Ni₇Te₄ in P2₁2₁2; ML-HSE06; predicted E_gap 0.00 eV
In₅As₃Se₃ in Cm; ML-DD-r2SCANH with spin-orbit coupling; predicted E_gap 1.00 eV
Fr3K3Cr4H18 in C2; ML-HSE06; predicted E_gap 4.37 eV
Pr₄TiAg₄Sn₃ in P6₃mc; ML-HSE06 (remark: 4f levels left out); predicted E_gap 0.00 eV
AgHfTi₂S₆ in P3̄1m; ML-HSE06; predicted E_gap 0.00 eV
TlSF₆ in R3̄; ML-HSE06; predicted E_gap 4.67 eV
AgPbBrCl₂ in Cmcm; ML-HSE06; predicted E_gap 3.39 eV
CrMoF₇ in Cmcm; ML-HSE06; predicted E_gap 2.44 eV
AgTlCrO₄ in P6₃; ML-HSE06; predicted E_gap 3.22 eV
Y₂Th₄SnSe₁₂ in C2/m; ML-G0W0 with spin-orbit coupling; predicted E_gap 2.30 eV
ScMnP in Pnma; ML-HSE06; predicted E_gap 0.00 eV
HgBr₂ in R3̄m; ML-HSE06; predicted E_gap 2.74 eV
ordered Mg₀.₅Cd₀.₅Se in P4̄m2; ML-HSEsol; predicted E_gap 2.46 eV
CaTiO₃ in R3̄c; ML-HSE06; predicted E_gap 3.86 eV
TaHfO₄ in P2/c; ML-HSE06; predicted E_gap 1.26 eV
Bi₄AlPb₄O₁₄(AsO₄) in P1̄; ML-HSE06; predicted E_gap 1.73 eV
LaMnAsO₆ in P312; ML-DD-r2SCANH with spin-orbit coupling; predicted E_gap 5.08 eV
C₂₀H₃₄N₄O₈Pd in P1̄; ML-HSE06; predicted E_gap 4.03 eV
TlCd₅O(OH)₆Br₅ in P1; ML-GW (G₀W₀@HSE06); predicted E_gap 3.50 eV
Ca3GeS4 in Fmm2; ML-HSE06; predicted E_gap 1.98 eV
Ni₄Sc₃GaCr₄O₁₆ in P2; ML-HSE06; predicted E_gap 4.16 eV
LiAlGe₂N₄ in Pc; ML-HSE06; predicted E_gap 4.58 eV
SbTe in I4/mcm; ML-HSE06; predicted E_gap 0.00 eV
Ga₂Se₂S in Cc; ML-G0W0 with spin-orbit coupling; predicted E_gap 2.85 eV
Ce₂HfO₆ in C2/c; ML-HSE06; predicted E_gap 3.51 eV
Ba₂VCl₆ in P2₁/c; ML-HSE06; predicted E_gap 4.34 eV
Ni₂Te₃ in P1; ML-HSE06; predicted E_gap 0.00 eV
Ag2PoTeO6 in R-3; ML-HSE06; predicted E_gap 2.60 eV
Ba₂BiSe in Pnma; ML-HSE06; predicted E_gap 0.38 eV
LiK₂TaTe₄ in P2₁; ML-HSE06; predicted E_gap 1.87 eV
Na₅CuO₂Se in P4/mmm; ML-HSE06; predicted E_gap 2.91 eV
HgGa₄P₄Te in P2₁; ML-HSE06+D3; predicted E_gap 1.63 eV